formula & symmetry & method & remark & result \\
\hline
Na$_4$BaSb$_2$ & #166 & ML-r2SCAN+rVV10 & - & G 17.2 GPa \\
Sc6PSe5 & P6/mmm & ML-r²SCAN & - & enthalpy of formation -1.83 eV atom⁻¹ \\
Fe$_3$Ti gate on a-Al$_2$O$_3$ & - & ML-r²SCAN & a learned potential made the glass; this method failed a lab check & effective work function 4.04 eV \\
amorphous S-Si-Ge (25 at.% Si and 16 at.% Ge, balance S) & - & an ML model of a learned potential & - & volumetric mass density 2.10 g/cm3 \\
amorphous Ge20S64Te16 & - & ML-r2SCAN+D3 & a learned potential made the glass & energy of formation per atom -0.12 eV atom⁻¹ \\
BaAgLuSe$_3$ & #11 & ML-r2SCAN+rVV10 & without LO-TO splitting & highest Γ-point phonon frequency 188 cm-1 \\
Ba$_x$Sr$_{1-x}$TiO$_3$ (x = 0.5)/La$_x$Bi$_{1-x}$ScO$_3$ (x = 0.5) heterostructure, strained to KTaO$_3$ (001) & - & an ML model of a dielectric-dependent hybrid+SOC & this method failed a lab check & conduction band offset of La$_{0.5}$Bi$_{0.5}$ScO$_3$ with respect to Ba$_{0.5}$Sr$_{0.5}$TiO$_3$ 1.21 eV \\
Sr2Zn3Ga5 & P-4m2 & ML-r²SCAN & - & enthalpy of formation -0.41 eV atom⁻¹ \\
amorphous SiO$_2$/HfO$_2$ with a mixed-oxide dipole layer (50% Li, 50% Mo) & - & ML-r²SCAN & a learned potential made the glass; this method failed a lab check; the HfO2 is largely crystalline & change in threshold voltage -0.761 V \\
C$_{20}$H$_{25}$VO$_5$ & #1 & ML-HSE & - & predicted energy band gap 3.60 eV \\
MgV$_3$Si$_2$O$_8$ & #15 & ML-r2SCAN+U & - & G 93 GPa \\
GaAs$_{1-x}$P$_x$ (x = 0.375)/In$_x$Al$_{1-x}$As (x = 0.25) heterostructure, strained to Zn$_{0.4375}$Mg$_{0.5625}$S (110) & - & ML-HSE06+SOC & this method failed a lab check & conduction band offset of In$_{0.25}$Al$_{0.75}$As with respect to GaAs$_{0.625}$P$_{0.375}$ -0.40 eV \\